# Predictions of a model fitted to DFT for possibly hypothetical materials

Q: What does ML-DFT (r2SCAN) give for Sc2Ni2Ge (#71)?
A: The imaginary part of the interband dielectric function at 3 eV is 13.4.